Estimates, from a fitted model

TaCd2; ML-estimated Debye temperature Θ_D; 181 K